Estimates, from a fitted model

ML-estimated volume per atom V₀ [Å³ per atom]:
LiBMn 11.12
CoCuH₁₅N₅Cl₅ 11.04
RbCu₃As₃O₈F₆ 13.53
Y5Cd6Br7 27.4
Cs₃Nb₂SbSe₁₁ (Cc, No. 9) 31.9
K₂As₂SeO₄F₆ 15.74
C₁₈H₁₀Cl₂O₂Se₂ 11.70
AlSBr 26.6